{"formula": "MgTaCo2", "sg": "P4/mmm", "case": "neutral Co vacancy, Co-rich", "xc": "ML-r²SCAN", "energy of formation [eV]": 1.53}
{"formula": "hexagonal CsCuCl₃", "sg": "P6₁22, #178", "xc": "ML-r2SCAN+U+rVV10", "G-modulus [GPa]": 9.1}
{"formula": "Rh₅CoSe₈", "sg": "P2/m, #10", "case": "(100)-oriented surface", "xc": "ML-r²SCAN", "surface formation energy [J m⁻²]": 0.68}
{"formula": "PbS₂", "sg": "P4₂/nmc, #137", "xc": "ML-DD-RSH-CAM", "estimated Eg [eV]": 1.05}